Estimates for ideal, clean interfaces

surrogate r2SCAN+rVV10 predicts that the Pt2Ge (10-10) [P-62m]/RbTmS2 (0001) [R-3m] interface (remark: this method failed a lab check: work of separation) has an interfacial work of separation of 0.41 J/m^2. surrogate r2SCAN+rVV10 gives the TaGe2 (10-11) [P6222]/FeRh (111) [Pm-3m] interface an interfacial work of separation of 3.61 J/m^2. surrogate r2SCAN+rVV10 gives the CrO2 (100) [P42/mnm]/TiSi2 (010) [Cmcm] interface an interfacial work of separation of 2.79 J/m^2. surrogate r2SCAN+rVV10 gives a film of Zr (0001) on Al-ended Ti2AlN (0001) (remark: this method has passed no lab check, and failed one on pairs that react) an interfacial work of separation of 3.41 J/m^2.